Machine-learning estimates for possibly hypothetical materials (not simulated directly).

tetragonal YbB$_2$O$_4$Cl (P4/mmm) / ML-r²SCAN / elastic tensor component C$_{11}$ 248 GPa
CuMgAuGa (F-43m) / ML-r²SCAN / elastic tensor component C$_{11}$ 116 GPa
hexagonal Sn$_2$IrRuMg$_4$ (P-6m2) / ML-r²SCAN / elastic tensor component C$_{11}$ 182 GPa
monoclinic NpPSe (P2$_1$/m) / ML-r²SCAN / elastic tensor component C$_{11}$ 133 GPa
tetragonal ZnRh$_7$Sr$_2$P$_3$ (I-4m2) / ML-r²SCAN / elastic tensor component C$_{11}$ 233 GPa
tetragonal Fe$_3$RuSc$_2$Si$_4$ (P-4m2) / ML-r²SCAN / elastic tensor component C$_{11}$ 210 GPa
Si28C3N (I-43m) / ML-r²SCAN / elastic tensor component C$_{11}$ 198 GPa
orthorhombic GaCoO (Pmmm) / ML-r²SCAN / elastic tensor component C$_{11}$ 225 GPa
cubic Ga$_2$Zr$_3$N (P4$_1$32) / ML-r²SCAN / elastic tensor component C$_{11}$ 264 GPa
BeZnGa2As4 (I-4) / ML-r²SCAN / elastic tensor component C$_{11}$ 110 GPa
trigonal Sc$_5$AgSe$_8$ (P3m1) / ML-r2SCAN+rVV10 / elastic tensor component C$_{11}$ 90 GPa
triclinic Ru$_{22}$H$_{24}$N$_4$NiO$_8$ (P-1) / ML-r2SCAN+rVV10 / elastic tensor component C$_{11}$ 299 GPa
orthorhombic Zn$_3$Y$_2$Ge$_4$ (Cmce) / ML-r²SCAN / elastic tensor component C$_{11}$ 138 GPa
Zr3Pd3RhSe2 (P-62m) / ML-r²SCAN / elastic tensor component C$_{11}$ 209 GPa
Sb2Mn3O8 (C2/m) / ML-r2SCAN+U / elastic tensor component C$_{11}$ 182 GPa
tetragonal Ni$_2$RuY$_3$ (P4/mmm) / ML-r²SCAN / elastic tensor component C$_{11}$ 172 GPa
cubic ZrAg$_3$Te$_4$ (P-43m) / ML-r2SCAN+rVV10 / elastic tensor component C$_{11}$ 31 GPa
monoclinic W$_3$Co$_{10}$In$_{20}$La$_2$ (P2$_1$) / ML-r²SCAN / elastic tensor component C$_{11}$ 163 GPa
orthorhombic InZn$_2$SbTe$_2$ (Imm2) / ML-r2SCAN+rVV10 / elastic tensor component C$_{11}$ 86 GPa
tetragonal SnMnMgLaO$_6$ (P4/nmm) / ML-r²SCAN / elastic tensor component C$_{11}$ 281 GPa
CoRh2Ga6 (P-3m1) / ML-r²SCAN / elastic tensor component C$_{11}$ 166 GPa
Sc3Ti2O4As3 (I-4m2) / ML-r²SCAN / elastic tensor component C$_{11}$ 236 GPa
tetragonal Rh$_8$Pd$_{12}$In$_2$Cr$_2$V$_3$Mn$_3$ (P4mm) / ML-r²SCAN / elastic tensor component C$_{11}$ 266 GPa
cubic Fe$_4$GaCd$_5$Te$_5$S$_4$O$_4$ (F-43m) / ML-r2SCAN+rVV10 / elastic tensor component C$_{11}$ 81 GPa
triclinic GePdTe$_3$ (P-1) / ML-r2SCAN+rVV10 / elastic tensor component C$_{11}$ 42 GPa
rhombohedral Ag$_4$Mg$_2$ZrLa (R-3m) / ML-r²SCAN / elastic tensor component C$_{11}$ 111 GPa
rhombohedral AlRbK$_2$F$_6$ (R-3m) / ML-r²SCAN / elastic tensor component C$_{11}$ 65 GPa
MoNi5Co4 (P4/mmm) / ML-r²SCAN / elastic tensor component C$_{11}$ 396 GPa
monoclinic Sc$_6$AsP$_2$Bi$_3$ (C2/m) / ML-r2SCAN+rVV10 / elastic tensor component C$_{11}$ 136 GPa
monoclinic BiSn$_2$La$_5$ (C2) / ML-r²SCAN / elastic tensor component C$_{11}$ 81 GPa
orthorhombic Pt$_6$Pd$_3$Ga$_2$Mn$_9$Mg$_6$O (Amm2) / ML-r²SCAN / elastic tensor component C$_{11}$ 186 GPa
triclinic Be$_8$Na$_5$RbO$_{11}$ (P-1) / ML-r²SCAN / elastic tensor component C$_{11}$ 155 GPa